Surrogate-model predictions

orthorhombic Ca2Si(100) on rhombohedral SrCN2(11-20) by ML-predicted r2SCAN+rVV10 → interface separation energy 0.81 J/m²
NiAl(110)/fluorite-type CeO2(111) stack by ML-predicted r2SCAN+rVV10 (remark: this method failed a lab check: a work of adhesion's change between two substrates) → work of interfacial separation per unit area 1.56 J/m²
CrB-type NiB(111) on hexagonal Mo2GaC(0001) by ML-predicted r2SCAN+rVV10 → interface separation energy 4.94 J/m²
P-6m2 MoP(10-10) on P63/mmc SrAgP(10-12) by ML-predicted r2SCAN+rVV10 (remark: this method failed a lab check: work of separation) → interface separation energy 1.58 J/m²
orthorhombic Ti6Ge5(010) on cubic RbF(100) by ML-predicted r2SCAN+rVV10 (remark: this method failed a lab check: work of separation) → interface separation energy 0.76 J/m²
orthorhombic GdAlO3(001) on antiperovskite Na3OCl(110) by ML-predicted r2SCAN+rVV10 → interface separation energy 1.1 J/m²
TaN(11-20) (P-62m) on cubic ZrC(100) by ML-predicted r2SCAN+rVV10 → interface separation energy 1.53 J/m²
hcp Lu(0001) on tetragonal CoSn2(101) by ML-predicted r2SCAN+rVV10 → interface separation energy 2.82 J/m²
cubic NbC(100) on L10 MnPt(001) by ML-predicted r2SCAN+rVV10 → interface separation energy 2.96 J/m²
orthorhombic Co2Si(001) on tetragonal HfO2(001) by ML-predicted r2SCAN+rVV10 (remark: this method failed a lab check: work of separation) → interface separation energy 1.33 J/m²
fcc Co(110) on hexagonal Ti5Si3(10-10) by ML-predicted r2SCAN+rVV10 → interface separation energy 4.73 J/m²
pyrite-type PtAs2(100) on cubic KCl(100) by ML-predicted r2SCAN+rVV10 → interface separation energy 0.24 J/m²
cubic YbHg(100) on rhombohedral Sb(0001) by ML-predicted r2SCAN+rVV10 → interface separation energy 1.5 J/m²
WC-type ZrTe(10-10) on cubic Ba3SnO(100) by ML-predicted r2SCAN+rVV10 → interface separation energy 1.35 J/m²
hexagonal LiPd(10-10) on bcc Cs(100) by ML-predicted r2SCAN+rVV10 → interface separation energy 1.22 J/m²
P63/mmc Ti(10-10) on P-6m2 LiPd(0001) by ML-predicted r2SCAN+rVV10 → interface separation energy 4.2 J/m²
rutile RuO2(101) on zircon-type TaBO4(110) by ML-predicted r2SCAN+rVV10 (remark: this method failed a lab check: work of separation) → interface separation energy 1.64 J/m²
CrB-type NiB(110) on tetragonal La2O2Te(102) by ML-predicted r2SCAN+rVV10 (remark: this method failed a lab check: work of separation) → interface separation energy 1.38 J/m²
cubic FeNi3(110) on cubic CdSe(110) by ML-predicted r2SCAN+rVV10 (remark: this method failed a lab check: work of separation) → interface separation energy 1.84 J/m²
trigonal SnS2(0001) on hexagonal AlN(0001)A by ML-predicted r2SCAN+rVV10 → interface separation energy 1 J/m²
β-Mo2N(001) on hexagonal Be(10-11) by ML-predicted r2SCAN+rVV10 → interface separation energy 3.29 J/m²
ZrSi2-type HfGe2(001) on cubic LuS(100) by ML-predicted r2SCAN+rVV10 → interface separation energy 1.73 J/m²
rock-salt NdTe(100) on tetragonal Mo5Si3(100) by ML-predicted r2SCAN+rVV10 → interface separation energy 2.15 J/m²
orthorhombic SrN6(011) on rock-salt KI(110) by ML-predicted r2SCAN+rVV10 → interface separation energy 0.24 J/m²